These calculated values have been blurred a little, so none is exact

| compound | space group | case | functional | remark | result |
|---|---|---|---|---|---|
| zinc-blende SiGe | - | F_i–V_Si, ordered alloy phase | approximate HSE06 hybrid DFT | v_Si–F_i(-2) can rearrange into a lower defect; F_i can rearrange into a lower defect | binding energy (positive if they attract) (v_Si(-1) + F_i(-1) → v_Si–F_i(-2)) 0.59 eV |
| alpha-quartz SiO2 | P3221 | Hf_Si–B_Si | approximate HSE06 hybrid DFT | - | binding energy (positive if they attract) (Fermi level at mid-gap) 0.08 eV |
| monoclinic HfO2 | P21/c | Nb_Hf–La_Hf | approximate HSE06 hybrid DFT | - | binding energy (positive if they attract) (La_Hf(-1) + Nb_Hf(0) → La_Hf–Nb_Hf(-1)) -0.23 eV |
| monoclinic ZrO2 | P21/c | Ti on Zr's site next to a vacancy of O | approximate HSE06 hybrid DFT | - | binding energy (positive if they attract) (between neutral defects) 1.19 eV |
| ZrHfO4 | Pc | W_Hf–Mg_Hf, ordered alloy phase | approximate HSE06 hybrid DFT | - | binding energy (positive if they attract) (Mg_Hf(-2) + W_Hf(-1) → Mg_Hf–W_Hf(-3)) 0.03 eV |
| Al2O3 | C2/m | Br migration by the interstitial mechanism, θ-phase, charge -1 | approximate r2SCAN meta-GGA | In r2SCAN a form with the displaced host atom further from the guest, or the host further rearranged, lies up to 0.5 eV below the lowest compact form | migration barrier (along [0 1 0]) 0.65 eV |
| diamond-cubic Ge | Fd-3m | Si_Ge–Ga_Ge | approximate HSE06 hybrid DFT | - | binding energy (positive if they attract) (between neutral defects) -0.24 eV |
| 4H-SiC | P63mc | H_i–As_Si | approximate HSE06 hybrid DFT | - | binding energy (positive if they attract) (Fermi level at the valence band's top) -0.43 eV |
| c-In2O3 | - | V_O–Zr_In | approximate HSE06 hybrid DFT | - | transition level above valence band (+3/+2) 1.9 eV |
| cubic GaP | - | Zn_Ga–Si_Ga | approximate HSE06 hybrid DFT | - | binding energy (positive if they attract) (Fermi level at the conduction band's bottom) 0.27 eV |
| InGaZnO4 | P2/m | vacancy of O next to a vacancy of O, an ordered alloy | approximate HSE06 hybrid DFT | - | binding energy (positive if they attract) (v_O(0) + v_O(0) → v_O–v_O(0)) 0.31 eV |
| BN | P63/mmc | C migration by the interstitial mechanism, hexagonal, charge -2 | approximate r2SCAN meta-GGA | - | migration barrier (within the (0 0 1) plane) 0.8 eV |
| bcc Ta | - | migration of the Ti_Ta–V_Ta pair | approximate r2SCAN meta-GGA | - | migration barrier (in all three dimensions) 0.81 eV |
| diamond cubic Si | - | Ni_i–P_Si | approximate HSE06 hybrid DFT | - | binding energy (positive if they attract) (P_Si(+1) + Ni_i(0) + e⁻ → P_Si–Ni_i(0)) -0.31 eV |
| beta-Si3N4 | - | Si_N–Al_Si | approximate HSE06 hybrid DFT | Al_Si–Si_N(+4) may not be converged | binding energy (positive if they attract) (Al_Si(0) + Si_N(+2) + 2 h⁺ → Al_Si–Si_N(+4)) 3.59 eV |
| C | Fd-3m | As on C's site next to As on C's site | approximate HSE06 hybrid DFT | As_C–As_C(0) has rearranged away from the named sites; the host may rearrange around As_C–As_C(0); As_C–As_C(0) may not be converged | transition level above valence band (+2/0) 2.81 eV |
| wurtzite AlN | P63mc | S_N–S_N | approximate HSE06 hybrid DFT | - | transition level above valence band (0/-1) 5.07 eV |
| zinc-blende GaAs | F-43m | Se on As's site next to Sn on Ga's site | approximate HSE06 hybrid DFT | - | binding energy (positive if they attract) (Se_As(+1) + Sn_Ga(+1) → Se_As–Sn_Ga(+2)) -0.8 eV |
| rhombohedral AlLaO3 | - | V_La–F_O | approximate HSE06 hybrid DFT | - | binding energy (positive if they attract) (F_O(+1) + v_La(-3) → F_O–v_La(-2)) 0.76 eV |
| bixbyite Y2O3 | - | V_Y–F_O | approximate HSE06 hybrid DFT | - | binding energy (positive if they attract) (Fermi level at the conduction band's bottom) 0.91 eV |
| ZB InP | - | V_In–Se_P | approximate HSE06 hybrid DFT | Se_P–v_In can rearrange into a lower defect; v_In can rearrange into a lower defect | binding energy (positive if they attract) (Se_P(+1) + v_In(-3) → Se_P–v_In(-2)) 1.96 eV |
| quartz-type GeO2 | - | Y_Ge–Y_Ge | approximate HSE06 hybrid DFT | Y_Ge can rearrange into a lower defect | binding energy (positive if they attract) (Y_Ge(0) + Y_Ge(0) → Y_Ge–Y_Ge(0)) 2.97 eV |
| bixbyite Sc2O3 | - | S_i diffusion, q = +2 | approximate r2SCAN meta-GGA | - | migration barrier (in all three dimensions) 0.77 eV |
| MgO | Fm-3m | Na_Mg–Na_Mg | approximate HSE06 hybrid DFT | - | transition level above valence band (-1/-2) 0.58 eV |
| Ga2O3 | C2/m | Pt migration by the interstitial mechanism, β-phase, charge +2 | approximate r2SCAN meta-GGA | - | migration barrier (along [0 1 0]) 1.15 eV |
| wurtzite GaN | - | migration of the Mg_Ga–V_Ga pair, q = -4 | approximate r2SCAN meta-GGA | The guest and the vacancy have formal charges of one sign, so they may repel, and be kept together only by the definition | migration barrier (within the (0 0 1) plane) 1.9 eV |
| WSe2 | P63/mmc | S migration by the vacancy mechanism, bulk 2H, on Se's site, paired with a vacancy of Se, charge 0 | approximate HSE06 hybrid DFT | - | migration barrier (within the (0 0 1) plane) 3.51 eV |
| zinc-blende ZnS | - | interstitial vanadium diffusion, q = +2, unpaired electrons: 3 | approximate r2SCAN meta-GGA | By the program's test, r2SCAN's top is a crossing of two electronic states, and not a smooth saddle | migration barrier (in all three dimensions) 1.93 eV |
| wurtzite BeO | - | migration of the Ti_Be–V_Be pair, q = 0 | approximate HSE06 hybrid DFT | - | migration barrier (within the (0 0 1) plane) 1.99 eV |
| zinc-blende BAs | - | P_i diffusion, q = -1 | approximate r2SCAN meta-GGA | - | migration barrier (in all three dimensions) 1.84 eV |
| HfSiO4 | I41/amd | F on O's site next to F on O's site | approximate HSE06 hybrid DFT | the host may rearrange around F_O–F_O(-2); some electrons of F_O–F_O(-4) may be the host's own | transition level above valence band (-2/-4) 6.87 eV |
| Si2N2O | Cmc21 | F_O–F_O | approximate HSE06 hybrid DFT | - | binding energy (positive if they attract) (F_O(+1) + F_O(+1) → F_O–F_O(+2)) -0.59 eV |